# Predictions of a model fitted to DFT for real and hypothetical materials (not simulated directly)

We ran ML-r²SCAN on rhombohedral RbRuF$_6$ (rubidium hexafluororuthenate(V)) (R-3, #148) and found that its elastic constant (C13) is 11 GPa. When tetragonal HfV$_3$Zn$_2$ (P4mm, #99) is calculated with ML-r²SCAN, the elastic constant (C13) is 92 GPa. We ran ML-r²SCAN on triclinic HfMnTiV (P1, #1) and found that its elastic constant (C13) is 59 GPa. When orthorhombic AlDy$_2$GaSn$_2$ (Cmcm, #63) is calculated with ML-r²SCAN, the elastic constant (C13) is 44 GPa.